BaSi$_2$ (Pc), point defect $\mathrm{Ge_{Si}}$, optimal growth conditions for forming the defect by ML-r²SCAN+rVV10 with HSE06 band edges (remark: further charges may be stable) => formation energy with Fermi level in mid gap 0.01 eV
Ga$_2$InAs$_3$ (Cc), point defect $\mathrm{As_{In}}$, optimal growth conditions for forming the defect by ML-r²SCAN+rVV10 with HSE06 band edges (remark: further charges may be stable) => formation energy with Fermi level in mid gap 1.48 eV
C$_9$H$_{19}$B$_{10}$N (P$\bar{1}$), point defect $\mathrm{Al_{C}}$ by an ML model of the study of a defect (r²SCAN+rVV10, against HSE06's band edges, with one trapped carrier's self-interaction removed) (remark: further charges may be stable) => defect's formation energy in mid-gap, under the growth that favours it 4.06 eV
GeSiS$_3$ (P2$_1$/c), point defect $\mathrm{Sb_{Ge}}$, optimal growth conditions for forming the defect by ML-r²SCAN+rVV10 with HSE06 band edges (remark: further charges may be stable) => formation energy with Fermi level in mid gap 0.87 eV
Ca$_3$AsCl$_3$ (Pm$\bar{3}$m), point defect $\mathrm{S_{Cl}}$, optimal growth conditions for forming the defect by ML-r²SCAN+rVV10 with HSE06 band edges (remark: further charges may be stable) => formation energy with Fermi level in mid gap 0.51 eV
Cu2InGaS4 (I-4), Mg on In's site, in the growth that favours it most by ML-r²SCAN with HSE06 band edges (remark: further charges may be stable) => formation energy with Fermi level in mid gap 0.08 eV
PrNaTe$_2$ (Fd$\bar{3}$m), point defect $\mathrm{Sb_{Te}}$, optimal growth conditions for forming the defect by ML-r²SCAN+rVV10 with HSE06 band edges (remark: further charges may be stable) => formation energy with Fermi level in mid gap 1.08 eV
Ti$_7$ZrBr$_8$N$_8$ (P1), point defect $\mathrm{Se_{Br}}$, optimal growth conditions for forming the defect by ML-r²SCAN+rVV10 with HSE06 band edges (remark: further charges may be stable) => formation energy with Fermi level in mid gap 1.11 eV
NiNa$_2$KO$_2$ (P2$_1$/c), point defect $\mathrm{H_{i}}$ by an ML model of the study of a defect (r²SCAN, against HSE06's band edges) (remark: further charges may be stable) => defect's formation energy in mid-gap, under the growth that favours it 1.24 eV
Zn$_4$Te$_3$Se (P$\bar{4}$3m), point defect $\mathrm{As_{Te}}$ by an ML model of the study of a defect (r²SCAN+rVV10, against HSE06's band edges, with one trapped carrier's self-interaction removed) (remark: further charges may be stable) => defect's formation energy in mid-gap, under the growth that favours it 0.05 eV
Al$_5$Ge$_3$As (P6$_3$mc), point defect $\mathrm{O_{As}}$, optimal growth conditions for forming the defect by ML-r²SCAN with HSE06 band edges (remark: further charges may be stable) => formation energy with Fermi level in mid gap 2.64 eV
SnZn$_2$Se$_4$ (I$\bar{4}$2m), point defect $\mathrm{Na_{Zn}}$, optimal growth conditions for forming the defect by ML-r²SCAN+rVV10 with HSE06 band edges (remark: further charges may be stable) => formation energy with Fermi level in mid gap 0.79 eV
Rb$_4$Th$_2$P$_6$Se$_{18}$ (P$\bar{1}$), point defect $\mathrm{Cl_{Se}}$, optimal growth conditions for forming the defect by ML-r²SCAN+rVV10 with HSE06 band edges (remark: further charges may be stable) => formation energy with Fermi level in mid gap 1.07 eV
HfS$_2$ (I$\bar{4}$2d), point defect $\mathrm{V_{S}}$, optimal growth conditions for forming the defect by ML-r²SCAN with HSE06 band edges (remark: further charges may be stable) => formation energy with Fermi level in mid gap 1.82 eV
CaSnN2 (I41/amd), interstitial Ca, in the growth that favours it most by ML-r²SCAN+rVV10 with HSE06 band edges (remark: further charges may be stable) => formation energy with Fermi level in mid gap 4.96 eV
ThCs$_2$Br$_6$ (P2$_1$/c), point defect $\mathrm{Se_{Br}}$ by an ML model of the study of a defect (r²SCAN+rVV10, against HSE06's band edges) (remark: further charges may be stable) => defect's formation energy in mid-gap, under the growth that favours it 0.95 eV